Predictions of a model fitted to DFT for known or invented materials (not first-principles results)

amorphous Al$_{29.4}$Y$_{14.5}$O$_{37.1}$N$_{19.1}$ by ML-r2SCAN+rVV10 (remark: a learned potential made the glass) → mass density 3.90 g/cm^3
amorphous silicon-tellurium-selenium (30 at.% Si, 29 at.% Te and 41 at.% Se) by ML-r2SCAN+rVV10 (remark: a learned potential made the glass) → mass density 3.80 g/cm^3
amorphous Sn37Mo35Ga28 oxide by ML-r2SCAN+rVV10 (remark: a learned potential made the glass) → mass density 5.65 g/cm^3
amorphous arsenic-antimony-tellurium-sulfur (16 at.% As, 61 at.% Sb, 15 at.% Te and 8 at.% S) by ML-r2SCAN+rVV10 (remark: a learned potential made the glass) → mass density 5.80 g/cm^3
amorphous Al61Sb29W10 oxide by ML-r2SCAN+rVV10 (remark: a learned potential made the glass) → mass density 4.73 g/cm^3
amorphous germanium-antimony-tellurium-selenium (29 at.% Ge, 18 at.% Sb, 46 at.% Te and 7 at.% Se) by ML-r2SCAN+rVV10 (remark: a learned potential made the glass) → mass density 5.59 g/cm^3
amorphous P51Zr43Ti6 oxide by ML-r2SCAN+rVV10 (remark: a learned potential made the glass) → mass density 3.66 g/cm^3
amorphous nickel-tantalum-lanthanum (91 at.% Ni, 5 at.% Ta and 4 at.% La) by ML-r²SCAN (remark: a learned potential made the glass) → mass density 9.56 g/cm^3
amorphous Ge$_{17.7}$Si$_{15.5}$Zn$_{4.5}$O$_{44.8}$N$_{17.4}$ by ML-r2SCAN+rVV10 (remark: a learned potential made the glass) → mass density 3.68 g/cm^3
amorphous Al-W-Zr-O (cation ratio Al:W:Zr = 69:22:9) by ML-r2SCAN+rVV10 (remark: a learned potential made the glass) → mass density 4.53 g/cm^3
amorphous Mg56Mo25Ni19 by ML-r²SCAN (remark: a learned potential made the glass) → mass density 4.53 g/cm^3
amorphous Zn/P-doped In$_{2}$O$_{3}$ (9 cation % Zn and 8 cation % P) by ML-r2SCAN+rVV10 (remark: a learned potential made the glass) → mass density 6.46 g/cm^3
amorphous W82La18 oxide by ML-r2SCAN+rVV10 (remark: a learned potential made the glass) → mass density 5.67 g/cm^3
amorphous cobalt-zirconium-boron (74 at.% Co, 16 at.% Zr and 10 at.% B) by ML-r²SCAN (remark: a learned potential made the glass) → mass density 8.16 g/cm^3
amorphous germanium-tellurium-selenium (34 at.% Ge, 62 at.% Te and 4 at.% Se) by ML-r2SCAN+rVV10 (remark: a learned potential made the glass) → mass density 5.35 g/cm^3
amorphous Ba/Hf-doped Ta$_{2}$O$_{5}$ (14 cation % Ba and 9 cation % Hf) by ML-r2SCAN+rVV10 (remark: a learned potential made the glass) → mass density 7.48 g/cm^3
amorphous Ta-Ga-Ti-Nb-O (cation ratio Ta:Ga:Ti:Nb = 41:33:20:6) by ML-r2SCAN+rVV10 (remark: a learned potential made the glass) → mass density 6.03 g/cm^3
amorphous Al52P26Si22 oxide by ML-r2SCAN+rVV10 (remark: a learned potential made the glass) → mass density 2.57 g/cm^3
amorphous Si$_{31.8}$La$_{9}$O$_{23.7}$N$_{35.5}$ by ML-r2SCAN+rVV10 (remark: a learned potential made the glass) → mass density 3.87 g/cm^3
amorphous Mo78Al11Te11 oxide by ML-r2SCAN+rVV10 (remark: a learned potential made the glass) → mass density 4.65 g/cm^3
amorphous Zr-Al-Hf-Y-O (cation ratio Zr:Al:Hf:Y = 36:23:23:18) by ML-r2SCAN+rVV10 (remark: a learned potential made the glass) → mass density 6.01 g/cm^3
amorphous Sn-In-Al-O (cation ratio Sn:In:Al = 46:34:20) by ML-r2SCAN+rVV10 (remark: a learned potential made the glass) → mass density 6.18 g/cm^3
amorphous tungsten-sulfur (24 at.% W and 76 at.% S) by ML-r2SCAN+rVV10 (remark: a learned potential made the glass) → mass density 4.68 g/cm^3
amorphous gallium-tellurium-sulfur (24 at.% Ga, 25 at.% Te and 51 at.% S) by ML-r2SCAN+rVV10 (remark: a learned potential made the glass) → mass density 3.99 g/cm^3